Neural-network predictions for known or invented materials (not calculations):

[ML-HSE06 + spin-orbit coupling] monoclinic MgCeK2Se4 (space group P2/m, monoclinic): hole mass = 1.45 m_e